Properties predicted by machine learning for real and hypothetical materials:

When Y$_2$Pd$_5$GaB$_2$ [P4/mbm] is calculated with ML-r2SCAN, the largest intraband plasma frequency is 4.96 eV.
When AgGe₅H₂N₅ [Pna2₁] is calculated with ML-r2SCAN+rVV10, the electron effective mass along c is 0.70 m0.
We ran ML-r2SCAN on HfSnP [P4/nmm] and found that its 33 component of the elastic stiffness tensor in Voigt notation is 224 GPa.
We ran ML-r2SCAN+U on YBi$_3$O$_6$ [Ia-3] and found that its speed of sound (longitudinal) is 3.87 km/s.
We ran ML-r2SCAN on Y$_3$B$_4$ [P4/mnc] and found that its width of the largest phonon bandgap is 150 1/cm.
We ran ML-r2SCAN on Ba$_3$Sr$_4$Ti$_6$Pt$_{15}$ [P6/mmm] and found that its smallest intraband plasma frequency is 1.73 eV.
When K$_2$Li$_6$Y$_2$Bi$_4$S$_{13}$ [P2$_1$] is calculated with ML-r2SCAN shifted to the HSE06 gap, the birefringence at a wavelength of 589 nm is 0.157.
We ran ML-r2SCAN on Y$_4$MgZn$_6$Ga$_4$CuAu$_8$ [Pmmm] and found that its opaque-surface solar absorptance α$_{sol}$ is 32.6 %.
We ran ML-DD-RSH-CAM on a P atom occupying a Se lattice site (PSe) in barium diselenide [C2/c] (remark: further charges may be stable) and found that its E$_{CBM}$ - E(-/0) is 0.52 eV.
We ran ML-HSE06 on KAu2P9 [P1] and found that its cell volume per atom is 22.6 Å^3/atom.
We ran ML-r2SCAN on BaGaSiH [P3m1] (at 300 kelvin) and found that its 90% quantile of the κ$_L$-weighted phonon frequency distribution is 119 1/cm.
We ran ML-r2SCAN on Sr$_3$Ga$_2$Sn$_4$ [C2/m] and found that its 66 component of the elastic stiffness tensor in Voigt notation is 27.0 GPa.
When interstitial Ta in Sr4Ta2O9 [P-3c1] (in the growth that favours it most) is calculated with ML-r2SCAN with HSE06 band edges (remark: further charges may be stable), the defect formation energy of the +1 charge state for E$_F$ at the valence band edge is 0.84 eV.
When BaSrPI [R3m] is calculated with ML-r2SCAN+rVV10 shifted to the HSE06 gap, the direct absorption edge (α = 1 μm⁻¹) is 2.21 eV.
When CeB [Pm-3m] is calculated with ML-r2SCAN, the upper limit of the phonon spectrum is 598 1/cm.
When HgTaO$_3$ [P-4n2] is calculated with ML-r2SCAN+rVV10, the vibrational free energy at 600 K is -95 meV/atom.
We ran ML-r2SCAN on Tl$_2$VO$_4$(PO$_4$) [I-4m2] and found that its mean longitudinal optical phonon energy is 45.7 meV.
When In$_2$GeAs [Pmc2$_1$] is calculated with ML-r2SCAN, the R(633 nm) is 41.9 %.
We ran ML-r2SCAN on La3PdNi [C2/m] and found that its E is 36.8 GPa.
We ran ML-r2SCAN and HSE06 on Nd$_4$As$_2$P$_2$WO$_{11}$ [P1] and found that its IR intensity of the most intense mode is 1963 km/mol.
We ran ML-r2SCAN on Mg$_3$Ti$_{16}$Fe$_6$Rh$_3$C$_5$ [P1] and found that its B/G ratio is 1.86.
We ran ML-r2SCAN on Li$_6$AgCd$_2$ [R-3m] and found that its R(633 nm) is 88.6 %.
We ran ML-r2SCAN+rVV10 on CdPuO$_2$(TeO$_3$)$_2$ [C2/m] and found that its energy separation ΔE to the next valence band is 0.259 eV.
When Li$_4$TiNb$_3$N$_8$ [C2/m] is calculated with ML-r2SCAN, the imaginary permittivity ε″ at 633 nm is 5.8.
When Sc$_3$In$_3$SiC$_2$N [P1] is calculated with ML-r2SCAN, the volume-normalized absorption cross section of a small nanosphere in water (400–700 nm) is 15.6 μm²/μm³.
We ran ML-r2SCAN on CuRuIrPt [Pmmm] and found that its luminous transmittance of a 10 nm thick film is 11.1 %.
We ran ML-r2SCAN on Ba$_7$SrCu$_6$Si$_{10}$ [R-3m] and found that its magnetization M is 0.001 Bohr magnetons per atom.
We ran ML-r2SCAN shifted to the HSE06 gap on SrCaSc$_2$F$_{10}$ [I4/mmm] and found that its predicted excess of the optical onset over the energy gap is 0.142 eV.
We ran ML-r2SCAN on Ni$_3$Pd$_{13}$Te$_2$ [P321] and found that its mass per unit volume is 11.0 g/cm³.
We ran ML-r2SCAN on tellurium(VI) oxide [P6$_3$/mcm] and found that its electron effective mass along c is 0.33 m0.
When Th$_{15}$Sc$_{15}$Zn$_4$Ru$_2$ [Cmcm] is calculated with ML-r2SCAN, the T$_{Debye}$ is 225 K.
When ThAl$_5$Ga$_2$Ge$_2$B$_2$ [C2/m] is calculated with ML-r2SCAN, the hyperbolic window width is 0.000 eV.